ML-r2SCAN predicts that Nd₃Co₁₃B₂(20-21) surface [P6/mmm, hexagonal] has a vacuum work function of 3.63 eV. ML-r2SCAN predicts that LuCo₄Ge₂(211) surface [P4₂/mnm, tetragonal] has a vacuum work function of 4.31 eV. ML-r2SCAN predicts that Cd₂Ni₄ZnP₃(112) surface [P-4m2, tetragonal] has a vacuum work function of 4.56 eV. ML-r2SCAN gives face-centered cubic Ta(100) surface a vacuum work function of 3.80 eV.